SiC(110) [F-43m] grown on tetragonal Rb2HgO2(001); ML-r²SCAN+rVV10 (remark: this method failed a lab check); work of separation: 0.30 J/m²
junction between PbZrO3 and La0.5Y0.5LuO3 (substrate: PbSnO3(001)); an ML model of a dielectric-dependent hybrid+SOC (remark: this method failed a lab check); electron barrier from the first layer into the second: 2.86 eV
GaCu3Pd4 (#139); ML-r²SCAN; formation energy: -0.33 eV/atom
rhombohedral KNdS2(10-14) on triclinic Te3SeO8(001); ML-r²SCAN+rVV10 with HSE06 band edges (remark: 4f levels left out); valence offset (film less substrate): 1.46 eV
Hg2Cd3Se5 (P3121); ML-r²SCAN+rVV10; hole mass: 1.03 m_e
amorphous Zr88Al12 oxynitride with 25% N; ML-r²SCAN (remark: a learned potential made the glass); static dielectric constant: 25.3
Bi(0001)/scheelite-type SrMoO4(001); ML-r²SCAN+rVV10 (remark: this method failed a lab check); work of separation: 0.30 J/m²
Hf3Er2N4 (0001) surface (#164); ML-r²SCAN; work function: 4.35 eV